Machine-learning estimates, not calculations

monoclinic HfO2, F_O-P_Hf complex
functional: ML-HSE06
binding energy associated with F_O(+1) + P_Hf(-3) → F_O–P_Hf(-2): 1.19 eV

Hf0.5Zr0.5O2 in hafnia's polar orthorhombic form, with Hf and Zr in alternate (001) planes, nearest-neighbour pair of the Ga-on-Hf substitution and substitutional Se on the O site
functional: ML-HSE06
binding energy (positive if they attract) (Fermi level at the conduction band's bottom): 0.81 eV